Estimates, from a fitted model

For each compound: ML-estimated band gap [electron volts]; ML-estimated formation enthalpy [eV per atom]; ML-estimated volume per atom [Å³]; ML-estimated thermal conductivity κ [W/(m K)]; ML-estimated melting point [K]
CaP2H4O6, 8.27 -1.98 11.21 2.24 673
SrAgPS4, 3.13 -0.98 23.0 0.83 1117
AlAs0.38Sb0.62, 1.66 -0.38 26.4 22.4 1430
K2Pt0.04Pd0.96C2, 2.46 -0.04 24.0 2.82 1092
Na2Cr2NiF10, 3.80 -2.88 12.38 2.49 1196
Cu2PdSnO4 (I-4), 1.13 -1.02 12.89 4.18 1235
K1.2Na0.8Zn2S3, 3.46 -1.21 22.7 1.44 1257
ZrRbPO5, 5.32 -3.08 14.88 2.40 1764
InS0.7Se0.3, 1.71 -0.67 24.6 2.58 1088
MgNaN, 2.19 -0.54 13.60 6.6 1313
Be0.93Ba0.07Se (No. 216), 3.73 -1.01 18.17 18.4 1989
Cs3Lu(SbO4)2 (P-3m1), 4.14 -2.23 19.39 1.44 1576
Hg3SbRuSe4Br4, 1.78 -0.44 28.3 0.431 745
AlSb0.96Bi0.04 (No. 216), 1.52 -0.24 29.1 23.5 1221
Pr6EuO10, 2.68 -3.67 16.09 2.18 2343
Ag2EuGeSe4, 1.76 -0.79 25.2 0.56 1098